Estimated by a model fitted to DFT

| crystal | theory | remark | work of separation [J/m2] |
|---|---|---|---|
| rhombohedral Bi2GeTe4(0001) covered by tetragonal Ta2Si(112) | ML-r²SCAN+rVV10 | this method failed a lab check: work of separation | 2 |
| Pt3Sn(111) on YVO4(100) (zircon structure) | ML-r²SCAN+rVV10 | this method failed a lab check: a work of adhesion's change between two substrates | 0.63 |
| rhombohedral KErS2(10-14) covered by orthorhombic Mo2C(010) | ML-r²SCAN+rVV10 | this method failed a lab check: work of separation | 1.48 |
| P42/mnm RuO2(100) on Pm-3m TiRu(111) | ML-r²SCAN+rVV10 | - | 4.93 |
| Cmcm TaB(001) on P3121 GaPO4(0001) | ML-r²SCAN+rVV10 | this method failed a lab check: work of separation | 2.76 |
| orthorhombic Ag3Sn(021) covered by β-DyH2(111) | ML-r²SCAN+rVV10 | - | 1.56 |
| Fm-3m Co2MnGa(100) on P4/mmm BaNb4O6(001) | ML-r²SCAN+rVV10 | - | 2.73 |
| orthorhombic Ag3PS4(100) covered by body-centered cubic Ta(100) | ML-r²SCAN+rVV10 | this method failed a lab check: work of separation | 3.41 |
| NiAl(110) on Li2CO3(001) (zabuyelite structure) | ML-r²SCAN+rVV10 | this method failed a lab check: a work of adhesion's change between two substrates | 0.39 |
| rhombohedral NiS(11-20) covered by cubic ScSb(100) | ML-r²SCAN+rVV10 | - | 1.19 |
| orthorhombic Na2PtO2(010) covered by orthorhombic AuSn4(010) | ML-r²SCAN+rVV10 | this method failed a lab check: work of separation | 0.82 |
| orthorhombic Y3TaO7(010) covered by cubic YZn(100) | ML-r²SCAN+rVV10 | this method failed a lab check: work of separation | 1.49 |
| hexagonal SrCuAs(10-10) covered by cubic La(100) | ML-r²SCAN+rVV10 | this method failed a lab check: work of separation | 1.55 |
| rhombohedral RbHoO2(0001) covered by hexagonal MnSb(10-11) | ML-r²SCAN+rVV10 | this method failed a lab check: work of separation | 0.51 |
| matlockite-type CaHBr(001) covered by tetragonal BaWO4(001) | ML-r²SCAN+rVV10 | - | 0.42 |
| P4/mmm CoPt(001) on Pnnm FeSe2(101) | ML-r²SCAN+rVV10 | this method failed a lab check: work of separation | 2.31 |
| γ-Ni(110) covered by cubic LaPd3(100) | ML-r²SCAN+rVV10 | - | 3.44 |
| orthorhombic BaAg2(112) covered by cubic Laves phase PrMg2(110) | ML-r²SCAN+rVV10 | - | 1.58 |
| hexagonal MnTe(10-12) covered by orthorhombic CuSe2(001) | ML-r²SCAN+rVV10 | this method failed a lab check: work of separation | 0.59 |
| Im-3m Mo(100) on F-43m SiC(110) | ML-r²SCAN+rVV10 | this method failed a lab check: work of separation | 4.03 |
| hexagonal LaZn5(11-21) covered by cubic TiC(100) | ML-r²SCAN+rVV10 | - | 2.2 |
| Mg(0001) on Ga-ended Ti2GaC(0001) (211 MAX structure) | ML-r²SCAN+rVV10 | this method has passed no lab check, and failed one on pairs that react | 1.8 |
| orthorhombic SrSi6N8(010) covered by cubic GaAs(111)B | ML-r²SCAN+rVV10 | - | 0.89 |
| cubic GaSb(110) covered by tetragonal LuPO4(100) | ML-r²SCAN+rVV10 | - | 0.62 |
| Fd-3m LuIr2(111) on Fd-3m LaPt2(111) | ML-r²SCAN+rVV10 | - | 4.65 |
| C11b TaNi2(001) covered by cubic CoSi2(111) | ML-r²SCAN+rVV10 | - | 4.64 |
| LaScO3(100) covered by Tl(0001) | ML-r²SCAN+rVV10 | this method failed a lab check: a work of adhesion's change between two substrates | 0.63 |
| C2/c BiO2(111) on R-3m MgAl2Se4(0001) | ML-r²SCAN+rVV10 | - | 0.59 |
| cubic BaF2(111) covered by rhombohedral YI3(0001) | ML-r²SCAN+rVV10 | - | 0.24 |
| β-Co(111) covered by cubic LaB6(111) | ML-r²SCAN+rVV10 | - | 2.89 |
| P-3m1 Ge2As2Te5(0001) on C2/m As2Te3(001) | ML-r²SCAN+rVV10 | - | 0.3 |
| trigonal Mg3Sb2(0001) covered by tetragonal Sr2ZnN2(001) | ML-r²SCAN+rVV10 | - | 1.45 |